A fitted model's guesses for materials that may not exist (not first-principles results)

At the ML-r²SCAN level, the (0001) surface of YLu3S6 [P6_3/mcm, No. 193] (from the bulk band edges) shows a valence band maximum below the vacuum level of 5.06 eV.